Estimated by a model fitted to DFT

hexagonal NbN(10-12) deposited on tetragonal MnO2(100)
functional: ML-estimated r2SCAN+rVV10
remark: this method failed a lab check: work of separation
work of separation: 3.89 J/m²

tetragonal Ni3P(110) deposited on monoclinic CuAl(11-2)
functional: ML-estimated r2SCAN+rVV10
work of separation: 2.74 J/m²

hexagonal BaAg5(0001) deposited on monoclinic NiPS3(001)
functional: ML-estimated r2SCAN+rVV10
remark: this method failed a lab check: work of separation
work of separation: 0.87 J/m²

orthorhombic PtSi(100) deposited on tetragonal CaHI(001)
functional: ML-estimated r2SCAN+rVV10
remark: this method failed a lab check: work of separation
work of separation: 0.27 J/m²

W(110) on KBr(110) (rock salt structure)
functional: ML-estimated r2SCAN+rVV10
remark: this method failed a lab check: a work of adhesion's change between two substrates
work of separation: 0.58 J/m²

C2/c Cu6Sn5(100) on R-3 Mo3Te4(01-12)
functional: ML-estimated r2SCAN+rVV10
work of separation: 0.94 J/m²

P63/mmc Hf(0001) on Cmcm BaPdS2(110)
functional: ML-estimated r2SCAN+rVV10
remark: this method failed a lab check: work of separation
work of separation: 3.2 J/m²

cubic TmAu(110) deposited on tetragonal CuGaSe2(101)
functional: ML-estimated r2SCAN+rVV10
remark: this method failed a lab check: work of separation
work of separation: 1.76 J/m²

WC-type MoP(0001) deposited on cubic Rb2O(111)
functional: ML-estimated r2SCAN+rVV10
remark: this method failed a lab check: work of separation
work of separation: 0.85 J/m²

cubic MgAg(110) deposited on trigonal HfTe2(0001)
functional: ML-estimated r2SCAN+rVV10
work of separation: 0.78 J/m²

tetragonal Mo2B(211) deposited on tetragonal TiGa3(101)
functional: ML-estimated r2SCAN+rVV10
work of separation: 3.89 J/m²

stannite Cu2CdGeTe4(001) deposited on orthorhombic In4Se3(010)
functional: ML-estimated r2SCAN+rVV10
work of separation: 0.28 J/m²

FeB-type ZrGe(110) deposited on rhombohedral Ba2NF(10-14)
functional: ML-estimated r2SCAN+rVV10
remark: this method failed a lab check: work of separation
work of separation: 1.39 J/m²

rhombohedral BaSnF6(01-12) deposited on cubic C(100)
functional: ML-estimated r2SCAN+rVV10
work of separation: 0.46 J/m²

fcc Cu(110) deposited on L12 ScRh3(100)
functional: ML-estimated r2SCAN+rVV10
work of separation: 3.66 J/m²

cubic SrMg(100) deposited on tetragonal V8N(100)
functional: ML-estimated r2SCAN+rVV10
work of separation: 2.49 J/m²

P-3m1 PtTe2(0001) on Fm-3m PbF2(111)
functional: ML-estimated r2SCAN+rVV10
remark: this method failed a lab check: work of separation
work of separation: 0.4 J/m²

RuAl(110)–TiSi2(111) (C49 type) interface
functional: ML-estimated r2SCAN+rVV10
remark: this method has passed no lab check, and failed one on pairs that react
work of separation: 3.76 J/m²

Fm-3m ThO2(111) on Cmcm AgCuS(100)
functional: ML-estimated r2SCAN+rVV10
work of separation: 0.66 J/m²

Fm-3m ScB12(110) on Pm-3m Sc3InN(110)
functional: ML-estimated r2SCAN+rVV10
work of separation: 3.54 J/m²

Fm-3m NdSe(100) on P63/mmc MoSe2(0001)
functional: ML-estimated r2SCAN+rVV10
remark: this method failed a lab check: work of separation
work of separation: 0.62 J/m²

Pnma NiSi(001) on Pmmn Cu3Al(021)
functional: ML-estimated r2SCAN+rVV10
work of separation: 2.81 J/m²

P63/mmc Hf(10-10) on Fm-3m CoSi2(111)
functional: ML-estimated r2SCAN+rVV10
work of separation: 4 J/m²

Pm-3m CoAl(111) on P63/mmc Ti2InN(0001)
functional: ML-estimated r2SCAN+rVV10
work of separation: 5.07 J/m²